# Approximate values from a learned model

amorphous Nb2O5-doped SiO2 (17 mol% Nb2O5) / ML-r²SCAN (remark: a learned potential made the glass) / static dielectric constant: 6.3
amorphous Si85Ni15 (2.364 g/cm3) / ML-r²SCAN (remark: a learned potential made the glass) / static dielectric constant: 18
amorphous ZrO2-SiO2-HfO2-Ta2O5 (28.9 mol% SiO2, 28.9 mol% HfO2 and 11.1 mol% Ta2O5, balance ZrO2) / ML-r²SCAN (remark: a learned potential made the glass) / static dielectric constant: 14
amorphous TiO2-HfO2 (40 mol% HfO2, balance TiO2) / ML-r²SCAN (remark: a learned potential made the glass) / static dielectric constant: 25
amorphous Si52As22Sn14Ga12 oxide / ML-r²SCAN (remark: a learned potential made the glass) / static dielectric constant: 5.9
amorphous Si84W16 oxynitride with 60% N / ML-r²SCAN (remark: a learned potential made the glass) / static dielectric constant: 8
amorphous Al2O3-HfO2-La2O3 (37.4 mol% HfO2 and 17.1 mol% La2O3, balance Al2O3) / ML-r²SCAN (remark: a learned potential made the glass) / static dielectric constant: 15
amorphous Nb59Te20Ta12Ti9 oxide / ML-r²SCAN (remark: a learned potential made the glass) / static dielectric constant: 24
amorphous Ga0.9B0.1O1.5 / ML-r²SCAN (remark: a learned potential made the glass) / static dielectric constant: 10
amorphous Te41W33Ge26 oxide / ML-r²SCAN (remark: a learned potential made the glass) / static dielectric constant: 15
amorphous Ge46Ag14Sb40 / ML-r²SCAN (remark: a learned potential made the glass) / static dielectric constant: 32
amorphous S32Se28Nb27Sb13 / ML-r²SCAN (remark: a learned potential made the glass) / static dielectric constant: 20
amorphous Sn86As14 oxide / ML-r²SCAN (remark: a learned potential made the glass) / static dielectric constant: 14
amorphous H40B29Si31 at 2.069 g/cm³ / ML-r²SCAN (remark: a learned potential made the glass) / static dielectric constant: 13
amorphous Al41Hf36Ta23 oxynitride with 14% N / ML-r²SCAN (remark: a learned potential made the glass) / static dielectric constant: 16
amorphous Al2O3/Nb2O5-doped HfO2 (19.8 mol% Al2O3 and 3.7 mol% Nb2O5) / ML-r²SCAN (remark: a learned potential made the glass) / static dielectric constant: 16
amorphous Si0.73Y0.27O0.75N0.75 / ML-r²SCAN (remark: a learned potential made the glass) / static dielectric constant: 11
amorphous Hf70La21Y9 oxynitride with 10% N / ML-r²SCAN (remark: a learned potential made the glass) / static dielectric constant: 21
amorphous Se38Pb26Ge24Ag12 / ML-r²SCAN (remark: a learned potential made the glass) / static dielectric constant: 27
amorphous La2O3-Li2O (33 mol% Li2O, balance La2O3) / ML-r²SCAN (remark: a learned potential made the glass) / static dielectric constant: 23
amorphous As52In32Nb16 / ML-r²SCAN (remark: a learned potential made the glass) / static dielectric constant: 23
amorphous Ti0.56Ge0.35B0.09O1.73N0.15 / ML-r²SCAN (remark: a learned potential made the glass) / static dielectric constant: 16
amorphous Ge49Te42Si9 / ML-r²SCAN (remark: a learned potential made the glass) / static dielectric constant: 24
amorphous Ge33Si19Te48 / ML-r²SCAN (remark: a learned potential made the glass) / static dielectric constant: 20
amorphous Lu59Ta41 oxide / ML-r²SCAN (remark: a learned potential made the glass) / static dielectric constant: 17
amorphous Al45Zr27C28 oxynitride with 9% N / ML-r²SCAN (remark: a learned potential made the glass) / static dielectric constant: 12
amorphous Al56Ga26Zr18 oxide / ML-r²SCAN (remark: a learned potential made the glass) / static dielectric constant: 12
amorphous Si0.4N0.08H0.52 (2.176 g/cm3) / ML-r²SCAN (remark: a learned potential made the glass) / static dielectric constant: 10
amorphous Al2O3-ZnO-SnO2 (37 mol% Al2O3 and 23.3 mol% SnO2, balance ZnO) / ML-r²SCAN (remark: a learned potential made the glass) / static dielectric constant: 11
amorphous Al2O3-HfO2 (46.2 mol% HfO2, balance Al2O3) / ML-r²SCAN (remark: a learned potential made the glass) / static dielectric constant: 12
amorphous SiO2-In2O3-ZnO-WO3 (22.7 mol% In2O3, 16 mol% ZnO and 12.3 mol% WO3, balance SiO2) / ML-r²SCAN (remark: a learned potential made the glass) / static dielectric constant: 10
amorphous Sn75Ge25 oxide / ML-r²SCAN (remark: a learned potential made the glass) / static dielectric constant: 13